Estimates for ideal, clean interfaces

[ML-predicted r²SCAN+rVV10] fcc nickel(100)/hexagonal BaAg5(11-21) stack: W_sep = 2.55 J/m2
[ML-predicted r²SCAN+rVV10] Pm-3n Nb3Te(111) on Pm-3m TiRu(111): W_sep = 5.37 J/m2
[ML-predicted r²SCAN+rVV10] bcc niobium(110)/silica(001) (I-42d) stack (remark: this method failed a lab check: work of separation): W_sep = 2.73 J/m2
[ML-predicted r²SCAN+rVV10] AlB2-type yttrium disilicide (10-11)/tetragonal molybdenum dioxide (101) stack: W_sep = 1.71 J/m2
[ML-predicted r²SCAN+rVV10] Pm-3n Mo3Si(100) on P21/m ZrSe3(001) (remark: this method failed a lab check: work of separation): W_sep = 2.19 J/m2
[ML-predicted r²SCAN+rVV10] I4/mcm Nb5Si3(100) on Fm-3m Al(111): W_sep = 3.51 J/m2
[ML-predicted r²SCAN+rVV10] cubic calcium(111)/rhombohedral RbNdSe2(0001) stack (remark: this method failed a lab check: work of separation): W_sep = 0.22 J/m2
[ML-predicted r²SCAN+rVV10] I41md TaP(001) on P21212 Pd7Se4(110): W_sep = 4.13 J/m2
[ML-predicted r²SCAN+rVV10] P4/mmm Sr2Nb5O9(001) on P63/mmc Ta2AlC(0001): W_sep = 2.15 J/m2
[ML-predicted r²SCAN+rVV10] I4/mcm V5Si3(100) on I4/mmm In(110): W_sep = 2.91 J/m2
[ML-predicted r²SCAN+rVV10] tetragonal titanium trialuminide (101)/orthorhombic potassium trisulfide (110) stack (remark: this method failed a lab check: work of separation): W_sep = 1.33 J/m2
[ML-predicted r²SCAN+rVV10] cubic lanthanum tristannide (110)/C15 YPt2(110) stack: W_sep = 2.5 J/m2
[ML-predicted r²SCAN+rVV10] hexagonal Hf5Al3N(10-10)/hexagonal Nb3Se4(10-10) stack: W_sep = 1.68 J/m2
[ML-predicted r²SCAN+rVV10] rhodium(111)/tugarinovite-type tungsten dioxide (100) interface (remark: this method has passed no lab check, and failed one on pairs that react): W_sep = 2.23 J/m2
[ML-predicted r²SCAN+rVV10] tetragonal hafnium oxide (100)/tetragonal zirconia(100) stack: W_sep = 3.61 J/m2
[ML-predicted r²SCAN+rVV10] sodium(110)/CuAl2-type dimolybdenum boride (101) interface (remark: this method has passed no lab check, and failed one on pairs that react): W_sep = 1.46 J/m2